Estimated by a model fitted to DFT

Q: What does surrogate HSE06 hybrid DFT give for the beryllium-hydrogen pair (Be_Hf–H_i) in monoclinic hafnium dioxide (space group P21/c, #14)?
A: The E_bind for EF at midgap (> 0 is attractive) is 1.56 eV.

Q: What does surrogate HSE06 hybrid DFT give for the silicon-vacancy pair (SiGa–VGa) in wurtzite gallium(III) nitride?
A: The E_bind for neutral pair from neutral constituents (> 0 is attractive) is 2.66 eV.